## MgRuIn4 in I4/mcm
ML-r2SCAN results
ρ<sub>0</sub> × λ: 17.5 ×10⁻¹⁶ Ω m²

## C8H4Cl2S8 in C2/m
ML-r2SCAN+rVV10 results
atomisation energy per atom: 4.41 eV per atom